## CaMgBiI in R-3m
ML-r²SCAN+rVV10 results
κL (avg., isotopically pure, 300 K, r2SCAN-BTE): 1.9 W/m·K

## Na3Fe3Pb4O14 in Cm, temperature: 300
ML-r2SCAN results
κL (avg., isotopically pure, 300 K, r2SCAN-BTE): 2.7 W/m·K

## In2(GeN2)3 in R-3c
ML-r2SCAN results
κL (avg., isotopically pure, 300 K, r2SCAN-BTE): 15 W/m·K

## tetragonal PdCrTaO6 in No. 102, at 300 K
ML-r2SCAN results
lattice thermal conductivity without isotope scattering: 15 W/m·K

## monoclinic Ba3Ra3Zr3Nb2S18 in No. 12, at 300 K
ML-r²SCAN+rVV10 results
lattice thermal conductivity without isotope scattering: 1.0 W/m·K

## tetragonal SrAl2SnP2N2 in No. 129
ML-r²SCAN+rVV10 results
κL (avg., isotopically pure, 300 K, r2SCAN-BTE): 12 W/m·K

## ScTa3N6 in P21/m
ML-r2SCAN results
κL (avg., isotopically pure, 300 K, r2SCAN-BTE): 3.2 W/m·K

## orthorhombic NaHf2N3 in No. 36, at 300 K
ML-r2SCAN results
lattice thermal conductivity without isotope scattering: 17 W/m·K

## Mn6Al4ZnCu3O16 in F-43m, at 300 K
ML-r²SCAN+U results
lattice thermal conductivity without isotope scattering: 5 W/m·K

## monoclinic SbPO4 in No. 14, at 300 K
ML-r2SCAN results
lattice thermal conductivity without isotope scattering: 1.5 W/m·K

## cubic CsH in No. 225, at 300 K
ML-r2SCAN results
lattice thermal conductivity without isotope scattering: 2.8 W/m·K

## orthorhombic CdGa2SiN4 in No. 62
ML-r²SCAN+rVV10 results
κL (avg., isotopically pure, 300 K, r2SCAN-BTE): 36 W/m·K

## monoclinic Ca2La2O5 in No. 12, at 300 K
ML-r2SCAN results
lattice thermal conductivity without isotope scattering: 4 W/m·K

## Na8SnSb4 in Fd-3m, at 300 K
ML-r2SCAN results
lattice thermal conductivity without isotope scattering: 0.9 W/m·K

## NbCu3Po4 in P-43m
ML-r2SCAN results
κL (avg., isotopically pure, 300 K, r2SCAN-BTE): 4 W/m·K

## triclinic Cs4Li4SnPb3Se8 in No. 1, at 300 K
ML-r²SCAN+rVV10 results
lattice thermal conductivity without isotope scattering: 0.4 W/m·K

## triclinic Ca2AlTiO5 in No. 1, at 300 K
ML-r²SCAN+U results
lattice thermal conductivity without isotope scattering: 5 W/m·K

## monoclinic Li2Al2BH6N3 in No. 15
ML-r2SCAN results
κL (avg., isotopically pure, 300 K, r2SCAN-BTE): 4 W/m·K

## NaMnF3 in Pm-3m, at 300 K
ML-r²SCAN+U results
lattice thermal conductivity without isotope scattering: 1.8 W/m·K

## orthorhombic GaSbS in No. 36, at 300 K
ML-r2SCAN results
lattice thermal conductivity without isotope scattering: 6 W/m·K

## Sr3O2S in C2/c, at 300 K
ML-r²SCAN+rVV10 results
lattice thermal conductivity without isotope scattering: 4 W/m·K

## tetragonal Ag2MgGeTe4 in No. 121, temperature: 300
ML-r2SCAN results
κL (avg., isotopically pure, 300 K, r2SCAN-BTE): 1.1 W/m·K

## K6MgO4 in P63mc, at 300 K
ML-r2SCAN results
lattice thermal conductivity without isotope scattering: 1.8 W/m·K

## SbO(PO4) in P212121, at 300 K
ML-r2SCAN results
lattice thermal conductivity without isotope scattering: 6 W/m·K

## tetragonal ZnMnAl4S8 in No. 81, at 300 K
ML-r²SCAN+rVV10 results
lattice thermal conductivity without isotope scattering: 11 W/m·K

## rhombohedral Ca3ScAlO6 in No. 160, at 300 K
ML-r2SCAN results
lattice thermal conductivity without isotope scattering: 4 W/m·K

## MgSeO3·2H2O in P21/c, temperature: 300
ML-r2SCAN results
κL (avg., isotopically pure, 300 K, r2SCAN-BTE): 2.8 W/m·K

## monoclinic BiOF in No. 14
ML-r2SCAN results
κL (avg., isotopically pure, 300 K, r2SCAN-BTE): 2.0 W/m·K

## cubic Mg2Sn3O8 in No. 212, at 300 K
ML-r2SCAN results
lattice thermal conductivity without isotope scattering: 12 W/m·K

## monoclinic SbB15Se16 in No. 8, at 300 K
ML-r2SCAN results
lattice thermal conductivity without isotope scattering: 22 W/m·K

## monoclinic CoH2P2O7 in No. 15, at 300 K
ML-r²SCAN+U results
lattice thermal conductivity without isotope scattering: 3 W/m·K

## triclinic TlNa3In6SiTe13 in No. 1, temperature: 300
ML-r2SCAN results
κL (avg., isotopically pure, 300 K, r2SCAN-BTE): 0.24 W/m·K